{"compound": "Sr3Si4P6", "space_group": "P21/m", "system": "(10-2) surface", "method": "ML-DFT (r2SCAN)", "H adsorption energy (r2SCAN) [eV]": -0.17}
{"compound": "In0.3125Ga0.6875As0.125P0.875/GaAs interface, pseudomorphic on Si0.5Ge0.5(001)", "method": "ML-HSE06 + SOC", "remark": "this method failed a lab check", "valence band offset ΔE_v (positive if lower in GaAs) [eV]": -0.40}
{"compound": "LaYCu2As4", "space_group": "No. 47", "method": "ML-DFT (r2SCAN)", "plasma energy [eV]": 4.61}
{"compound": "melt-quenched amorphous Ta14.1Al13.7Ga6.5O65.6", "method": "ML-hybrid DFT (HSE06)", "remark": "a learned potential made the glass", "predicted bandgap energy with band tails included [eV]": 4.90}
{"compound": "MnCr2Te4", "space_group": "Fd-3m", "method": "ML-r2SCAN+rVV10", "remark": "without LO-TO splitting", "maximum zone-center phonon frequency (no LO-TO splitting) [cm⁻¹]": 247}
{"compound": "SrLiAsO4", "space_group": "No. 62", "method": "ML-hybrid DFT (HSE06)", "predicted bandgap energy [eV]": 5.87}
{"compound": "SrLa2CoO6", "space_group": "No. 63", "method": "ML-r2SCAN+U", "remark": "without LO-TO splitting", "maximum zone-center phonon frequency (no LO-TO splitting) [cm⁻¹]": 681}
{"compound": "Cu5SnBr12", "space_group": "No. 12", "method": "ML-r2SCAN+U+rVV10", "m_e* [mₑ]": 7.7}
{"compound": "MgAlSbTe", "space_group": "R3m", "method": "ML-hybrid DFT (HSE06)", "remark": "without LO-TO splitting", "maximum zone-center phonon frequency (no LO-TO splitting) [cm⁻¹]": 330}
{"compound": "Na2GdYSe4(02-21) surface", "space_group": "No. 166", "system": "from the bulk band edges", "method": "ML-hybrid DFT (HSE06)", "E_vac − E_VBM [eV]": 5.48}
{"compound": "HgZrO3", "space_group": "No. 150", "method": "ML-HSE06, on the structure from r2SCANh", "ion-clamped dielectric constant from the HSE06 hybrid functional": 4.81}
{"compound": "AlN(0001) with a ScPd3 overlayer", "method": "ML-r2SCAN with HSE06 band edges", "remark": "this method failed a lab check", "E_c − E_F at the interface [eV]": 2.97}